Surrogate-model predictions

At the ML-predicted r²SCAN+rVV10 level, tetragonal Bi2O2Se(101) grown on cubic PbS(111) shows an interfacial work of separation of 0.3 J/m². At the ML-predicted r²SCAN+rVV10 level, cubic LaSn3(111) grown on cubic AlP(111)A (remark: this method failed a lab check: work of separation) shows an interfacial work of separation of 1.4 J/m². At the ML-predicted r²SCAN+rVV10 level, R-3m PdCoO2(0001) on Pbam Ca2SnO4(010) (remark: this method failed a lab check: work of separation) shows an interfacial work of separation of 2.5 J/m². According to ML-predicted r²SCAN+rVV10, Pm-3n Mo3Ga(111) on Cccm SrGa2Te4(010) (remark: this method failed a lab check: work of separation) has an interfacial work of separation of 1.5 J/m².